Estimated by a model fitted to DFT

ML-estimated HSE06 hybrid DFT predicts that a nearest-neighbor Re_Ge–Ga_Ge pair in Ge-I has a binding energy (positive if they attract) (between neutral defects) of 1.27 eV.